# A fitted model's guesses for possibly hypothetical materials

- CdSe (10-10) [P63mc] covered by Ni3Sn4 (001) [C2/m]: ML-r2SCAN+rVV10 with HSE06 band edges (remark: this method failed a lab check) n-type Schottky barrier height 0.16 eV